Machine-learning estimates, not calculations

ML-r²SCAN+rVV10 predicts that a RuAl(110) coating on Pd2Si(0001) (Fe2P structure) (remark: this method has passed no lab check, and failed one on pairs that react) has a work of separation of 3.6 J/m².
ML-r²SCAN+rVV10 predicts that orthorhombic Rb2P3(111) grown on cubic C(111) has a work of separation of 1.6 J/m².
ML-r²SCAN+rVV10 gives Fm-3m Ir(100) on Fm-3m Co(100) a work of separation of 5.2 J/m².
ML-r²SCAN+rVV10 gives fcc Al(111) grown on β-Ta2N(0001) a work of separation of 4.3 J/m².